Estimates, from a fitted model

For each compound: ML-estimated band-gap energy [eV]; ML-estimated mean atomic volume [Å³ per atom]; ML-estimated electronic permittivity
Cs2La2Sb2S9: 2.44 29.2 5.3
TlSb0.95Bi0.05Se2 (space group R-3m): 0.54 28.3 20.2
LiNb0.96Sb0.04O3: 3.82 10.62 4.93
AlZn2S5: 3.13 19.63 5.6
Te0.31O0.69: 3.36 14.18 4.98
SrLi5MgAsP2: 1.87 18.27 6.7
KHg4As3: 0.53 26.1 13.0
NdAgTe2O8: 2.85 13.94 3.88
GeS0.23Se0.77 (space group Pnma): 1.27 22.3 13.3
Cs0.08Ag1.92NFO3: 3.25 13.90 3.23
BiOBr0.11I0.89: 1.71 24.2 7.4
Sr2Ni0.92Mg0.08WO6: 3.19 12.19 4.30
GaAs0.76Sb0.24: 0.92 24.0 12.1
AlP2HO7: 8.18 10.61 2.54
Eu2S3: 1.69 22.3 7.9
AgBi2Br7: 2.32 32.2 5.5